# A fitted model's guesses for possibly hypothetical materials (not calculations)

ML-r²SCAN run on Pd2Pt2Au [No. 12] finished: interband ε_2 at 1.25 eV = 41.2
ML-r2SCAN+U run on Ca2CoPaO6 [P21/c] finished: estimated energy gap including spin-orbit interaction = 1.98 eV
ML-r2SCAN+rVV10 run on zinc selenide (001) [No. 63] finished: half the trace of the surface stress tensor (tensile positive) = 0.21 N/m
ML-r²SCAN run on yttrium fluorocarbonate [No. 189] finished: optical polarizability = 6.15 Å³ per formula unit
ML-r2SCAN + SOC run on FeBi2SeCl2O8 [No. 2] finished: electronic band gap at the r2SCAN+SOC level = 1.51 eV
ML-r2SCAN with HSE06 band edges run on MnCaP2 [I-42d], P on Ca's site (remark: further charges may be stable) finished: transition level ε(+/0) measured down from the CBM = 0.56 eV
ML-r²SCAN run on Sb14GaLa [No. 65] finished: total DOS at the Fermi energy calculated with SOC = 0.408 per eV per atom
ML-r²SCAN run on Nb2Pt3Zr [No. 182] (remark: probably metallic, and in good metals electrons carry most of the heat) finished: minimum phonon thermal conductivity = 0.85 W/(m·K)
ML-r²SCAN run on C11H10Cl2N2O4 [No. 2] finished: sum of IR intensities = 13087 km/mol
ML-r²SCAN run on Ba15Ag2Pd4O24 [No. 5] finished: hole effective mass including the polaron correction = 6.4 m_e
ML-r²SCAN run on Pd15MgB8 [No. 8] finished: mean atomic volume = 12.6 A^3/atom
ML-r²SCAN run on HfNb3Sn2C2 [No. 156] finished: elastic tensor component C44 = 110.7 GPa
ML-r²SCAN run on Mn9Fe3Co8Ge20 [No. 71] finished: reflectance (λ = 450 nm) = 46.3 %
ML-r2SCAN+rVV10 with HSE06 band edges run on Cd7ZnTe8 [No. 216], samarium incorporated on the cadmium sublattice (remark: further charges may be stable; 4f levels left out) finished: transition level ε(+/0) measured down from the CBM = 0.00 eV
ML-OFR2 run on Ir5GaMg2 [I4/mmm] finished: maximum magnetic moment on an individual atom = 0.278 μB
ML-r2SCAN+rVV10 run on AgCoCr2Te6 [P-4m2] finished: maximum magnetic moment on an individual atom = 3.11 μB
ML-r²SCAN run on U12NbO20 [I23] finished: phonon free energy at 1000 K = -295 meV per atom
ML-r2SCAN+rVV10 run on La4SnSi2Se [No. 10] finished: total DOS at the Fermi energy calculated with SOC = 0.248 per eV per atom
ML-r²SCAN run on Ca3Ga2As3 [No. 63] finished: interband ε_2 at 1.5 eV = 6.8
ML-r2SCAN with HSE06's shift run on Si–B–Ca–La–O glass (16.6 at.% Si, 14.7 at.% B, 4.9 at.% Ca, 1.5 at.% La and 62.3 at.% O) (remark: a learned potential made the glass; this method failed a lab check) finished: RI at 633 nm = 1.541
ML-r2SCAN+U run on Ba2Ti2Mn4Cr5O21 [No. 123] finished: degree of spin polarization of the current = 100 %
ML-r²SCAN run on Y3Ag2Ge4 [No. 55] finished: T_vis of a 10 nm film = 23.5 %
ML-r²SCAN run on ScDyS3 [No. 11] finished: ρ_calc = 4.59 g/cm³
ML-r²SCAN run on ZnGeP4O12 [No. 15] finished: Debye-averaged speed of sound = 3.07 km/s